ML estimates for possibly hypothetical materials (not first-principles results).

| Crystal | Space group | Case | Theory | Effective mass of electrons [m₀] |
|---|---|---|---|---|
| orthorhombic CaZnNI | #61 | - | ML-r2SCAN+rVV10 | 0.33 |
| cubic bismuth gallium tungsten oxide (BiGaWO6) | #217 | - | ML-r2SCAN+rVV10, without spin-orbit coupling, over all directions | 1.25 |
| cubic magnesium lead fluoride (MgPbF6) | #225 | - | ML-r2SCAN meta-GGA | 0.75 |
| NaCuCrF6 | P-1 | - | ML-r2SCAN+U | 13.1 |
| monoclinic calcium tantalum nitride (Ca2TaN3) | #12 | - | ML-r2SCAN meta-GGA | 0.36 |
| CsMgPS4 | P21/m | - | ML-r2SCAN+rVV10 | 0.89 |
| PaIrSn | F-43m | - | ML-r2SCAN meta-GGA | 1.22 |
| cubic calcium cadmium fluoride (CaCd3F8) | #221 | - | ML-r2SCAN meta-GGA | 0.46 |
| triclinic Rb3NbTeBrF4 | #1 | - | ML-r2SCAN+rVV10 | 12.7 |
| trigonal cesium silver potassium phosphide (CsAgKP) | #164 | - | ML-r2SCAN+rVV10 | 0.35 |
| Ca2ReMoO6 | P21/c | - | ML-r2SCAN+U | 2.65 |
| hexagonal sodium gold hafnium oxide (Na5Au3Hf4O12) | #189 | carriers: electrons | ML-HSE06 with spin-orbit coupling where it matters, over all directions | 0.71 |
| monoclinic cesium lead uranium sulfide (Cs3Pb2US6) | #12 | - | ML-r2SCAN+rVV10 | 12.1 |
| monoclinic Te21H28C21Br4O6 | #4 | - | ML-r2SCAN+rVV10 | 2.12 |
| triclinic C26H36N2O4 | #2 | - | ML-r2SCAN+rVV10 | 7.0 |
| monoclinic ordered Sr0.5Ca0.5SnTe2 | #10 | - | ML-r2SCAN+rVV10 | 0.30 |